Machine-learning estimates, not calculations

wurtzite ZnO (P63mc), Si-on-Zn substitution in the first coordination shell of the F_O substitutional defect by ML-estimated HSE06 → binding energy associated with F_O(+1) + Si_Zn(+2) → F_O–Si_Zn(+3) -1.35 eV
monoclinic Ga2O3, Y on the Ga sublattice as a nearest neighbour of Mg substituting for Ga by surrogate HSE06 → binding energy (attraction positive) for Mg_Ga(+1) + Y_Ga(0) → Mg_Ga–Y_Ga(+1) 0.24 eV